Estimates, from a fitted model

Columns: ML-estimated band gap [eV]; ML-estimated formation enthalpy [eV/atom]; ML-estimated hardness [GPa]
CsBi₂Se₃Br = 0.99 -0.73 0.71
thallium zinc oxide (Tl₂Zn₃O₄) = 2.47 -1.30 2.73
cubic Ag₂Cl₆Te (Fm3̄m, #225) = 2.61 -0.66 0.73
strontium lead iron oxide (Sr₀.₉₃Pb₀.₀₇Fe₂O₄) = 2.30 -2.12 4.46
cubic Cs₂AgBiBr₂.₇I₃.₃ (Fm3̄m, #225) = 2.04 -1.10 0.72
GaBi₂BrO₄ = 2.53 -1.55 2.88
rhombohedral AlHgSbSe (R3m, #160) = 0.82 -0.37 1.87
Cu₂Si₀.₈₈Sn₀.₁₂S₃ = 2.10 -0.55 3.77
rubidium barium aluminum oxide (Rb₄Ba₂Al₅O₁₀) = 5.59 -2.94 5.5
Cd₁.₁₆InAgHg₀.₈₄Se₄ = 0.77 -0.47 1.05
BaMgSF = 2.93 -2.70 2.93
monoclinic CrCl₂.₇Br₀.₃ (C2/m, #12) = 2.17 -1.41 2.18
NOS₂Sm₃ = 2.42 -2.63 5.5
Sb₁.₂As₀.₈Te₂Se = 0.45 -0.13 0.79
lead sodium selenide (Pb₀.₉₇Na₀.₀₃Se) = 0.29 -0.51 0.498
Ba₃FeBr₈.₁I₀.₉ = 2.67 -1.98 0.94
GaO₁₄Br₅ = 4.34 -0.22 2.47
magnesium mercury telluride (Mg₀.₅Hg₀.₅Te) = 1.18 -0.57 0.78
indium iron vanadium oxide (InFe₀.₉V₀.₁O₃) = 2.18 -1.84 8.4
CaH₂O₇Cl₂ = 7.66 -0.84 1.44
Ag₂SiTe₃ = 0.88 -0.13 1.53
KB3P2Se10 (I41/a) = 2.53 -0.35 2.13
La2H11As2C4O14 = 4.83 -1.43 2.24
lanthanum vanadium copper oxide (La₂VCuO₆) = 0.97 -2.92 7.5
indium aluminum nitride (In₀.₀₉Al₀.₉₁N) = 5.05 -1.48 15.9
Rb₂S₄GeSr = 3.65 -1.46 1.52
BaGdCl₄.₂₅Br₀.₇₅ = 5.51 -2.71 1.12
Na₂Sr(GeSe₃)₂ = 2.33 -0.99 1.93
sodium gadolinium sulfide (NaGdS₃) = 2.20 -1.61 1.93
B₀.₀₁Ga₀.₉₉As = 1.41 -0.40 6.8
CdSe₀.₄₃S₀.₅₇ = 2.00 -0.76 1.04
manganese indium silver selenide (MnInAgSe₃) = 1.82 -0.59 1.39